Estimates, from a fitted model

Columns: ML-estimated E_g [electron-volts]; ML-estimated static dielectric constant ε_s; ML-estimated Debye temperature [K]; ML-estimated volume per atom [Å³]
VAgBr₂O₈ | 2.2, 12, 250, 14.5
Al₀.₉Ga₀.₁As₀.₈₄Sb₀.₁₆ (F4̄3m) | 1.8, 11, 360, 24
Ba₅Ag₆Si₃Ga₈Se₂₆ | 2.4, 11, 200, 26
La₂.₂₅Gd₀.₇₅AlS₆ | 2.5, 20, 290, 23
Cs₃Mo₁.₈₈Nb₀.₁₂BrO₇ (P6₃/mmc) | 3.7, 7.3, 180, 23
HoSr₃B₃O₉ | 6.2, 10, 430, 12.9
Li3SiNiF9 | 6.1, 5.8, 510, 10.3
Fe₄Li₂O₇ | 1.9, 19, 560, 10.0